{"compound": "amorphous Sc39La32Hf29 oxide", "method": "ML-r²SCAN+rVV10", "remark": "a learned potential made the glass", "ρ [g/cm³]": 6.42}
{"compound": "amorphous Al44Hf28Y28 oxide", "method": "ML-r²SCAN+rVV10", "remark": "a learned potential made the glass", "ρ [g/cm³]": 5.82}
{"compound": "glassy indium zinc silicon oxide (Zn/(In+Zn+Si) = 0.23, Si/(In+Zn+Si) = 0.15)", "method": "ML-r²SCAN+rVV10", "remark": "a learned potential made the glass", "ρ [g/cm³]": 5.98}
{"compound": "a-Zr0.6Sr0.4O0.492N0.738", "method": "ML-r²SCAN+rVV10", "remark": "a learned potential made the glass", "ρ [g/cm³]": 4.90}